Rough figures, taken from calculations and perturbed at random.

When Li on Al's site next to O on N's site in wurtzite AlN (P63mc) is treated with approximate HSE06 hybrid DFT, the donor ionization energy (0/+) is about 5.37 eV.
Using approximate PBE0, we find that the (3−/2−) charge transition level above the VBM for the vacancy–Ti complex (V_O–Ti_Hf) in zircon-type HfSiO4 (remark: some electrons of Ti_Hf–v_O(-3) may be the host's own) is 7.4 eV.
Entry for Fe(110) bonded to Na2O(111) (remark: this method failed a lab check: a work of adhesion's change between two substrates): approximate r2SCAN+rVV10 work of separation = 0.9 J m⁻².
The approximate HSE06 hybrid DFT partitioning energy (bulk Ge minus bulk Si) for nitrogen substituted for germanium or silicon at the interface of Ge grown on Si(110) (1.59×10¹⁴/cm²) (remark: another sort of site lies lower) is about 0.35 eV.
For the vacancy–Ta complex (V_Hf–Ta_Hf) in ordered Hf0.5Zr0.5O2 (No. 7, ordered alloy structure) (remark: the host may rearrange around Ta_Hf–v_Hf(+1); the host may rearrange around Ta_Hf–v_Hf(0)), the (0/+) charge transition level above the VBM at the approximate HSE06 hybrid DFT level of theory is about 2.04 eV.
The approximate HSE06 hybrid DFT prediction for the E_bind for P_Ge⁺ + V_Ge³⁻ → (P_Ge–V_Ge)²⁻ (energy released on pairing) of the vacancy–P complex (V_Ge–P_Ge) in diamond-cubic Ge (No. 227) is 1.0 eV.
According to approximate r2SCAN meta-GGA, the Gibbs energy of GB segregation for Cr in Cu at 800 K equals about -0.29 eV.
Next is MoCu2Se4 in bilayer form (remark: this method failed a lab check: work of separation), where approximate r2SCAN+rVV10 puts the work of separation at 1.09 J m⁻².
Q: What is the approximate r2SCAN meta-GGA segregation energy at the most favourable site for Sc in hcp Co at 850 K? A: about -0.9 eV.
In the approximate r2SCAN+rVV10 with HSE06 band edges description of cubic LaH2(111)/tetragonal Sr4As2O(001) (remark: this method failed a lab check: a barrier's change between two metals on one substrate), the electron injection barrier is about -0.25 eV.
Within approximate r2SCAN+rVV10 with HSE06 band edges, the hole injection barrier for hexagonal PdTe(0001)/cubic Mg2Sn(111) (remark: this method failed a lab check: a barrier's change between two metals on one substrate) comes to 0.28 eV.
At the approximate r2SCAN meta-GGA level, the (+/2+) charge transition level above the VBM for the Ca–C complex (Ca_Hf–C_O) in monoclinic HfO2 (remark: the host may rearrange around C_O–Ca_Hf(+1)) is about 2.23 eV.
Property: valence band offset (BiTeCl relative to WSi2N4); system: a WSi2N4/BiTeCl heterobilayer (remark: unreliable, as it has next to no gap; this method failed a lab check: barrier for holes); approximate r2SCAN+rVV10 with HSE06 band edges value: -1.77 eV.
